crystal, functional, remark, result
"interface of Al₀.₃₇₅In₀.₆₂₅N with In₀.₃₇₅Al₀.₆₂₅N, (101̄0) orientation, at the in-plane lattice constant of GaN", ML-HSE06 + spin-orbit coupling, this method failed a lab check, ΔE_c (In₀.₃₇₅Al₀.₆₂₅N relative to Al₀.₃₇₅In₀.₆₂₅N) 0.4 eV
In0.375Ga0.625As0.8125Sb0.1875/Hg0.6875Mg0.3125S on InP(001), ML-HSE06 + spin-orbit coupling, this method failed a lab check, ΔE_c (Hg₀.₆₈₇₅Mg₀.₃₁₂₅S relative to In₀.₃₇₅Ga₀.₆₂₅As₀.₈₁₂₅Sb₀.₁₈₇₅) -0.3 eV
"interface of In₀.₅Al₀.₅As with In₀.₆₈₇₅Ga₀.₃₁₂₅As₀.₁₈₇₅P₀.₈₁₂₅, (110) orientation, at the in-plane lattice constant of In₀.₃₇₅Al₀.₆₂₅Sb", ML-HSE06 + spin-orbit coupling, this method failed a lab check, ΔE_c (In₀.₆₈₇₅Ga₀.₃₁₂₅As₀.₁₈₇₅P₀.₈₁₂₅ relative to In₀.₅Al₀.₅As) -0.3 eV
"interface of GaAs₀.₇₅Sb₀.₂₅ with GaAs₀.₅₆₂₅P₀.₄₃₇₅, (110) orientation, at the in-plane lattice constant of GaAs", ML-HSE06 + spin-orbit coupling, this method failed a lab check, ΔE_c (GaAs₀.₅₆₂₅P₀.₄₃₇₅ relative to GaAs₀.₇₅Sb₀.₂₅) 0.1 eV
"interface of In₀.₃₇₅Al₀.₂₅Ga₀.₃₇₅As₀.₁₈₇₅Sb₀.₈₁₂₅ with In₀.₁₈₇₅Al₀.₈₁₂₅As₀.₈₁₂₅Sb₀.₁₈₇₅, (001) orientation, at the in-plane lattice constant of GaSb", ML-HSE06 + spin-orbit coupling, this method failed a lab check, ΔE_c (In₀.₁₈₇₅Al₀.₈₁₂₅As₀.₈₁₂₅Sb₀.₁₈₇₅ relative to In₀.₃₇₅Al₀.₂₅Ga₀.₃₇₅As₀.₁₈₇₅Sb₀.₈₁₂₅) 0.1 eV
"interface of Al₀.₈₇₅Ga₀.₁₂₅As₀.₆₈₇₅P₀.₃₁₂₅ with Si₀.₉₀₆₂₅Sn₀.₀₉₃₇₅, (001) orientation, at the in-plane lattice constant of GaAs₀.₅P₀.₅", ML-HSE06 + spin-orbit coupling, this method failed a lab check, ΔE_c (Si₀.₉₀₆₂₅Sn₀.₀₉₃₇₅ relative to Al₀.₈₇₅Ga₀.₁₂₅As₀.₆₈₇₅P₀.₃₁₂₅) -0.2 eV
"interface of Al₀.₅₆₂₅Ga₀.₄₃₇₅As₀.₈₁₂₅P₀.₁₈₇₅ with GaAs, (001) orientation, at the in-plane lattice constant of AlP", ML-HSE06 + spin-orbit coupling, this method failed a lab check, ΔE_c (GaAs relative to Al₀.₅₆₂₅Ga₀.₄₃₇₅As₀.₈₁₂₅P₀.₁₈₇₅) 0.2 eV
"interface of In₀.₆₂₅Al₀.₃₇₅As₀.₆₈₇₅P₀.₃₁₂₅ with Al₀.₉₃₇₅Ga₀.₀₆₂₅As₀.₆₈₇₅Sb₀.₃₁₂₅, (110) orientation, at the in-plane lattice constant of InP", ML-HSE06 + spin-orbit coupling, this method failed a lab check, ΔE_c (Al₀.₉₃₇₅Ga₀.₀₆₂₅As₀.₆₈₇₅Sb₀.₃₁₂₅ relative to In₀.₆₂₅Al₀.₃₇₅As₀.₆₈₇₅P₀.₃₁₂₅) 0.4 eV
"interface of Hg₀.₃₁₂₅Cd₀.₆₈₇₅S₀.₁₂₅Te₀.₈₇₅ with In₀.₈₇₅Al₀.₁₂₅Sb, (110) orientation, at the in-plane lattice constant of InSb", ML-HSE06 + spin-orbit coupling, this method failed a lab check, ΔE_c (In₀.₈₇₅Al₀.₁₂₅Sb relative to Hg₀.₃₁₂₅Cd₀.₆₈₇₅S₀.₁₂₅Te₀.₈₇₅) 0.2 eV
"interface of In₀.₈₁₂₅Ga₀.₁₈₇₅As with AlAs₀.₄₃₇₅Sb₀.₅₆₂₅, (001) orientation, at the in-plane lattice constant of InP", ML-HSE06 + spin-orbit coupling, this method failed a lab check, ΔE_c (AlAs₀.₄₃₇₅Sb₀.₅₆₂₅ relative to In₀.₈₁₂₅Ga₀.₁₈₇₅As) 1.0 eV
GaAs0.8125P0.1875/InP on In0.75Al0.25As(001), ML-HSE06 + spin-orbit coupling, this method failed a lab check, ΔE_c (InP relative to GaAs₀.₈₁₂₅P₀.₁₈₇₅) 0.1 eV
"interface of Al₀.₃₁₂₅Ga₀.₆₈₇₅Sb with ZnSe, (001) orientation, at the in-plane lattice constant of Zn₀.₁₂₅Cd₀.₈₇₅Se", ML-HSE06 + spin-orbit coupling, this method failed a lab check, ΔE_c (ZnSe relative to Al₀.₃₁₂₅Ga₀.₆₈₇₅Sb) -0.6 eV
GaAs/In0.8125Al0.1875As0.75P0.25 on AlAs0.5625P0.4375(001), ML-HSE06 + spin-orbit coupling, this method failed a lab check, ΔE_c (In₀.₈₁₂₅Al₀.₁₈₇₅As₀.₇₅P₀.₂₅ relative to GaAs) -0.3 eV
"interface of MgS₀.₁₈₇₅Se₀.₈₁₂₅ with In₀.₈₁₂₅Ga₀.₁₈₇₅As₀.₀₆₂₅P₀.₉₃₇₅, (001) orientation, at the in-plane lattice constant of InP", ML-HSE06 + spin-orbit coupling, this method failed a lab check, ΔE_c (In₀.₈₁₂₅Ga₀.₁₈₇₅As₀.₀₆₂₅P₀.₉₃₇₅ relative to MgS₀.₁₈₇₅Se₀.₈₁₂₅) -0.8 eV
"interface of In₀.₃₁₂₅Ga₀.₆₈₇₅As with In₀.₆₈₇₅Al₀.₃₁₂₅As, (001) orientation, at the in-plane lattice constant of In₀.₂₅Ga₀.₇₅As", ML-HSE06 + spin-orbit coupling, this method failed a lab check, ΔE_c (In₀.₆₈₇₅Al₀.₃₁₂₅As relative to In₀.₃₁₂₅Ga₀.₆₈₇₅As) 0.2 eV
InP/MgSe on AlSb(001), ML-HSE06 + spin-orbit coupling, this method failed a lab check, ΔE_c (MgSe relative to InP) 0.9 eV
Zn0.1875Cd0.8125Se/Zn0.5625Mg0.4375S0.4375Te0.5625 on InP(001), ML-HSE06 + spin-orbit coupling, this method failed a lab check, ΔE_c (Zn₀.₅₆₂₅Mg₀.₄₃₇₅S₀.₄₃₇₅Te₀.₅₆₂₅ relative to Zn₀.₁₈₇₅Cd₀.₈₁₂₅Se) 1.1 eV
In0.125Al0.125Ga0.75As/Zn0.875Cd0.125Se on GaAs(110), ML-HSE06 + spin-orbit coupling, this method failed a lab check, ΔE_c (Zn₀.₈₇₅Cd₀.₁₂₅Se relative to In₀.₁₂₅Al₀.₁₂₅Ga₀.₇₅As) -0.1 eV
"interface of InP with In₀.₀₆₂₅Al₀.₉₃₇₅P₀.₁₂₅Sb₀.₈₇₅, (001) orientation, at the in-plane lattice constant of InP", ML-HSE06 + spin-orbit coupling, this method failed a lab check, ΔE_c (In₀.₀₆₂₅Al₀.₉₃₇₅P₀.₁₂₅Sb₀.₈₇₅ relative to InP) 0.6 eV
"interface of In₀.₁₂₅Ga₀.₈₇₅As₀.₅₆₂₅P₀.₄₃₇₅ with GaAs₀.₅₆₂₅Sb₀.₄₃₇₅, (001) orientation, at the in-plane lattice constant of GaAs", ML-HSE06 + spin-orbit coupling, this method failed a lab check, ΔE_c (GaAs₀.₅₆₂₅Sb₀.₄₃₇₅ relative to In₀.₁₂₅Ga₀.₈₇₅As₀.₅₆₂₅P₀.₄₃₇₅) 0.0 eV
In0.625Ga0.375As0.1875P0.8125/In0.1875Al0.75Ga0.0625As0.625Sb0.375 on InP(001), ML-HSE06 + spin-orbit coupling, this method failed a lab check, ΔE_c (In₀.₁₈₇₅Al₀.₇₅Ga₀.₀₆₂₅As₀.₆₂₅Sb₀.₃₇₅ relative to In₀.₆₂₅Ga₀.₃₇₅As₀.₁₈₇₅P₀.₈₁₂₅) 0.7 eV
"interface of GaAs with InAs₀.₂₅P₀.₇₅, (001) orientation, at the in-plane lattice constant of In₀.₃₇₅Al₀.₆₂₅As", ML-HSE06 + spin-orbit coupling, this method failed a lab check, ΔE_c (InAs₀.₂₅P₀.₇₅ relative to GaAs) -0.1 eV
"interface of InAs with InAs₀.₁₈₇₅P₀.₈₁₂₅, (001) orientation, at the in-plane lattice constant of In₀.₆₂₅Al₀.₃₇₅As", ML-HSE06 + spin-orbit coupling, this method failed a lab check, ΔE_c (InAs₀.₁₈₇₅P₀.₈₁₂₅ relative to InAs) 0.4 eV
"interface of Si₀.₈₁₂₅Ge₀.₁₂₅Sn₀.₀₆₂₅ with Si₀.₈₇₅Sn₀.₁₂₅, (110) orientation, at the in-plane lattice constant of Si₀.₆₂₅Ge₀.₃₇₅", ML-HSE06 + spin-orbit coupling, this method failed a lab check, ΔE_c (Si₀.₈₇₅Sn₀.₁₂₅ relative to Si₀.₈₁₂₅Ge₀.₁₂₅Sn₀.₀₆₂₅) -0.1 eV
Al0.75Ga0.25N/In0.125Al0.875N on GaN(10−10), ML-HSE06 + spin-orbit coupling, this method failed a lab check, ΔE_c (In₀.₁₂₅Al₀.₈₇₅N relative to Al₀.₇₅Ga₀.₂₅N) -0.3 eV
"interface of In₀.₈₁₂₅Al₀.₁₈₇₅As with In₀.₈₇₅Ga₀.₁₂₅As₀.₄₃₇₅P₀.₅₆₂₅, (001) orientation, at the in-plane lattice constant of InP", ML-HSE06 + spin-orbit coupling, this method failed a lab check, ΔE_c (In₀.₈₇₅Ga₀.₁₂₅As₀.₄₃₇₅P₀.₅₆₂₅ relative to In₀.₈₁₂₅Al₀.₁₈₇₅As) 0.0 eV
In0.875Al0.125As/Al0.25Ga0.75P on GaAs(110), ML-HSE06 + spin-orbit coupling, this method failed a lab check, ΔE_c (Al₀.₂₅Ga₀.₇₅P relative to In₀.₈₇₅Al₀.₁₂₅As) 0.6 eV
"interface of Si₀.₀₆₂₅Ge₀.₉₃₇₅ with Zn₀.₆₈₇₅Mg₀.₃₁₂₅S₀.₁₈₇₅Se₀.₈₁₂₅, (001) orientation, at the in-plane lattice constant of Si₀.₅Ge₀.₅", ML-HSE06 + spin-orbit coupling, this method failed a lab check, ΔE_c (Zn₀.₆₈₇₅Mg₀.₃₁₂₅S₀.₁₈₇₅Se₀.₈₁₂₅ relative to Si₀.₀₆₂₅Ge₀.₉₃₇₅) 0.0 eV
"interface of In₀.₉₃₇₅Al₀.₀₆₂₅As₀.₈₇₅Sb₀.₁₂₅ with In₀.₅Al₀.₅As₀.₇₅Sb₀.₂₅, (001) orientation, at the in-plane lattice constant of InP", ML-HSE06 + spin-orbit coupling, this method failed a lab check, ΔE_c (In₀.₅Al₀.₅As₀.₇₅Sb₀.₂₅ relative to In₀.₉₃₇₅Al₀.₀₆₂₅As₀.₈₇₅Sb₀.₁₂₅) 0.7 eV
"interface of Al₀.₁₈₇₅Ga₀.₈₁₂₅N with In₀.₀₆₂₅Al₀.₆₂₅Ga₀.₃₁₂₅N, (0001) orientation, at the in-plane lattice constant of GaN", ML-HSE06 + spin-orbit coupling, this method failed a lab check, ΔE_c (In₀.₀₆₂₅Al₀.₆₂₅Ga₀.₃₁₂₅N relative to Al₀.₁₈₇₅Ga₀.₈₁₂₅N) 0.3 eV
"interface of Al₀.₇₅Ga₀.₂₅As₀.₁₈₇₅P₀.₈₁₂₅ with GaP, (001) orientation, at the in-plane lattice constant of InP₀.₇₅Sb₀.₂₅", ML-HSE06 + spin-orbit coupling, this method failed a lab check, ΔE_c (GaP relative to Al₀.₇₅Ga₀.₂₅As₀.₁₈₇₅P₀.₈₁₂₅) -0.1 eV
"interface of Hg₀.₅Cd₀.₅S with InAs₀.₄₃₇₅P₀.₅₆₂₅, (001) orientation, at the in-plane lattice constant of InP", ML-HSE06 + spin-orbit coupling, this method failed a lab check, ΔE_c (InAs₀.₄₃₇₅P₀.₅₆₂₅ relative to Hg₀.₅Cd₀.₅S) 0.5 eV